Estimated by a model fitted to DFT

compound; theory; work of separation W_sep [J/m^2]
CaWO4(001) on top of CaTiO3(010); ML-predicted r²SCAN+rVV10; 1.5
ZrC(100) on top of LaPd3(110); ML-predicted r²SCAN+rVV10; 2.58